Surrogate-model predictions

ML-predicted r²SCAN+rVV10 gives Yb(111) (Fm-3m)/Pd3Te2(021) (Cmcm) an interface separation energy of 2.58 J m-2.